ML estimates for materials that may not exist (not simulated directly):

| Compound | Space group | Case | Method | Remark | Result |
|---|---|---|---|---|---|
| amorphous Si74Li17Al9 oxide | - | - | ML-r2SCAN+rVV10 | a learned potential made the glass | mass per unit volume 2.3 g/cm^3 |
| hexagonal ZnO(10$\bar{1}$0) with an orthorhombic Gd$_3$NbO$_7$(100) overlayer, lattice match 2 | - | - | ML-r2SCAN+rVV10 with HSE06 band edges | 4f levels left out | valence band offset ΔE$_v$ (positive if lower in ZnO) -0.4 eV |
| (010) Y$_6$Fe$_2$Pd surface | #71 | - | ML-r2SCAN | - | WF 2.9 eV |
| SrScAsO | #26 | - | ML-r2SCAN, without spin-orbit coupling, over all directions | - | electron effective mass 0.8 m_e |
| Zn$_5$ON$_4$ | #71 | N_O + O_N antisite pair, charge: 0 | ML-r2SCAN | - | ΔE for site exchange of a nearby atom pair 0.4 eV |
| LiNi3Zn2 | P-3m1 | (10-10) surface | ML-r2SCAN | - | γ$_{surf}$ 1.7 J m-2 |
| BL PdCl$_2$ | - | - | ML-r2SCAN+rVV10 | this method failed a lab check | work of adhesion 0.26 J m-2 |
| MgTi$_5$B$_6$ | #12 | - | ML-r2SCAN | - | resistivity ρ at 300 K 24 micro-ohm cm |